AlSr6N5(10-11) surface (space group P63/mcm), from the bulk band edges
functional: ML-DFT-r2SCAN
ionization energy: 2.20 eV

IrMg20La6N27 (space group Fm-3m), neutral N-site vacancy, nitrogen chemical potential at its upper limit
functional: ML-DFT-r2SCAN
formation energy E_f: -0.49 eV

strontium tellurate(112) surface (space group Pnma), from the bulk band edges
functional: ML-DFT-HSE06
ionization energy: 8.59 eV

amorphous Hf49Mo21Zn17Pb13 oxide
functional: ML-r2SCAN with HSE06's shift
remark: a learned potential made the glass; this method failed a lab check
predicted E_g (Tauc): 3.73 eV